| compound | space group | theory | remark | result |
|---|---|---|---|---|
| cubic Mg₂Sb₆B(311) surface | Fm3̄m | ML-r2SCAN | - | surface energy 0.3 J/m2 |
| orthorhombic CdInAsTe | Pmn2₁ | ML-r2SCANh | without LO-TO splitting | top optical phonon 212 cm-1 |